Crystal, Symmetry, Method, Reflectivity (650 nm) [%]
Pd4Zn2AuSn, P4/mmm, ML-r²SCAN, 64